Estimated by a model fitted to DFT

formula & theory & remark & work of separation [J/m²] \\
\hline
R32 Ni3Se2(10-11) on top of Fd-3m ScNi2(111) & ML-estimated r2SCAN+rVV10 & - & 2.97 \\
Fd-3m Ge(111) on top of I4/mmm La2O2Te(101) & ML-estimated r2SCAN+rVV10 & - & 0.68 \\
P63cm YInO3(10-10) on F-43m CdSe(100) & ML-estimated r2SCAN+rVV10 & - & 1.1 \\
Pnma Ir2Si(010) on F-43m CdTe(110) & ML-estimated r2SCAN+rVV10 & this method failed a lab check: work of separation & 1.36 \\
Fm-3m ThP(100) on top of Pm-3m SrTiO3(100) & ML-estimated r2SCAN+rVV10 & this method failed a lab check: work of separation & 1.32 \\
F-43m AlAs(110) on top of P-42m AgIn5Se8(001) & ML-estimated r2SCAN+rVV10 & - & 0.27 \\
Fd-3m LiGa(111) on top of Fm-3m ThN(100) & ML-estimated r2SCAN+rVV10 & - & 1.46 \\
I4/mmm Gd2BiO2(101) on Fm-3m PbF2(111) & ML-estimated r2SCAN+rVV10 & this method failed a lab check: work of separation & 1.28 \\